{"compound": "75SiO₂-14.4B₂O₃-10.6P₂O₅ glass (mol%)", "method": "ML-r2SCAN+rVV10", "remark": "a learned potential made the glass", "energy of formation [eV per atom]": -2.74}
{"compound": "orthorhombic TlS₄PH₄F₂", "space_group": "Pbcm", "method": "ML-r²SCAN", "predicted energy band gap [eV]": 3.25}
{"compound": "MgS/Si0.9375Ge0.0625 on Si(001)", "method": "ML-HSE06 + spin-orbit coupling", "remark": "this method failed a lab check", "band offset CBM(Si₀.₉₃₇₅Ge₀.₀₆₂₅) − CBM(MgS) [eV]": -0.58}
{"compound": "R-3c Al2O3(01-12) on Cmc21 SrBi2Ta2O9(100)", "method": "ML-r2SCAN+rVV10", "remark": "this method failed a lab check", "interfacial work of separation [J m⁻²]": 1.82}